Surrogate-model predictions

formula; space group; system; theory; remark; result
monoclinic HfO2; P21/c; nearest-neighbor pair of a H_i interstitial and As in place of one O atom; ML-estimated HSE06; -; binding energy (positive if they attract) (As_O(-1) + H_i(-1) → As_O–H_i(-2)) 0.15 eV
silicon; -; interstitial lithium next to an extra, interstitial manganese atom; ML-estimated HSE06; -; pair binding energy for a Fermi level at the valence band's top -0.45 eV
rutile GeO2; -; Cd at a site normally held by Ge and one Mg atom in place of a host Ge atom on neighbouring sites; surrogate HSE06; shallow levels aren't counted; -1/-2 ionization level above the VBM 1.38 eV
zinc-blende ZnSe; -; interstitial Sn atom carrying total charge +4; ML-estimated r2SCAN; -; migration barrier 1.69 eV
crystalline InGaZnO4, with Ga and Zn ordered in rows; -; interstitial Ti [+2]; surrogate r2SCAN; -; energy barrier for diffusion (excluding formation) 1.19 eV
HfZrO4; Pc; single Cr interstitial and substitutional Ga on the Hf site side by side, an ordered alloy; estimated HSE06; -; binding energy for Ga_Hf(-1) + Cr_i(+1) → Ga_Hf–Cr_i(0) 0.87 eV
rutile SnO2; -; Al on Sn's site next to Cu on Sn's site; ML-predicted HSE06; -; pair binding energy at total charge -3 -0.34 eV
hafnon (HfSiO4); -; nearest-neighbour configuration of the Hf_Si substitutional defect and a single Al atom replacing Si; estimated HSE06; -; binding energy (positive if they attract) (between neutral defects) 0.21 eV
cubic BN; -; one Cu atom in an interstitial position next to Ga on the B sublattice; ML-HSE06; -; charge-conserving binding energy for Ga_B(0) + Cu_i(+1) → Ga_B–Cu_i(+1) 0.26 eV
α-Al2O3; -; substitutional gallium on the aluminum sublattice next to a Ta_Al substitution; surrogate HSE06; shallow levels aren't counted; +1/0 charge-state transition energy above the VBM 5.77 eV
C; Fd-3m; interstitial C next to interstitial Co; estimated HSE06; shallow levels aren't counted; transition level above valence band (0/-1) 3.57 eV
wurtzite BeO; -; Ti at a site normally held by Be paired with substitutional Ge on the Be site at nearest-neighbour distance; ML-estimated HSE06; shallow levels aren't counted; CBM-referenced depth of ε(0/-2) 1.82 eV
In2O3; Ia-3; Ni interstitial [+4], bixbyite; ML-estimated HSE06; -; hopping barrier for long-range diffusion 1.75 eV
2H-MoS2; P63/mmc; C atom occupying a Mo site next to an O atom at an interstitial site; ML-estimated HSE06; shallow levels aren't counted; location of ε(-1/-2) above the valence band edge 1.09 eV
SiGe, ordered as zinc blende (the real alloy is random); -; complex of Al on the Ge site and Nb substituting for Si; ML-HSE06; -; fixed-charge binding energy (q = -1) 0.13 eV
TaN; P-6m2; Ti migration by the vacancy mechanism, WC-type, on N's site, paired with a vacancy of N; estimated r2SCAN; -; rate-limiting migration barrier 4.82 eV